# ML estimates for materials that may not exist

[ML-DFT (r2SCAN)] Co (I41/amd), dilute Zr solute: ΔH_sol (elemental solute reference) = 0.2 eV
[ML-r2SCAN+rVV10] K₃Fe₂Ag₃Se₆ (201̄) surface (No. 12), from the bulk band edges: ionization potential (IP) = 4.3 eV
[ML-DFT (r2SCAN)] Ag₅YSe₄ (No. 36): hole effective mass m_h* = 0.9 mₑ
[ML-DFT (r2SCAN)] Sr3GeSe (Pm-3m), neutral Se vacancy, Se-rich: formation energy = 5.0 eV
[ML-r2SCAN+rVV10] CaZn₂Br₆·6H₂O (No. 12): hole effective mass m_h* = 4 mₑ
[ML-DFT (r2SCAN)] Ca2NiP2Rh (P4/nmm): estimated E_g = 0.0 eV
[ML-r2SCAN with HSE06 band edges] ErPO4 (I41/amd), Mn on Er's site, in the growth that favours it most (remark: further charges may be stable): E_form (E_F at midgap) = -0.7 eV
[ML-hybrid DFT (HSE06)] SrGa₂As₂ (No. 10), O_As (remark: further charges may be stable): charge-state transition level (1-/0) referenced to the VBM = 0.3 eV
[an ML model of the study of a defect (r2SCAN, against HSE06's band edges)] bismuth tungsten oxide (No. 41), Hᵢ (remark: further charges may be stable): energy of formation of the defect with the Fermi energy at the gap centre, in the growth limit that favours it = -0.2 eV
[ML-DFT (r2SCAN)] CsBa₇Si₄Nb₄O₂₄ (100) surface (No. 215): surface formation energy = 0.9 J/m²
[ML-DFT (r2SCAN)] Cs₂H₈PtRh (No. 15): average electron effective mass = 1.4 mₑ
[ML-hybrid DFT (HSE06)] barium carbonate (100) surface (No. 62), from the bulk band edges: ionization potential (IP) = 6.8 eV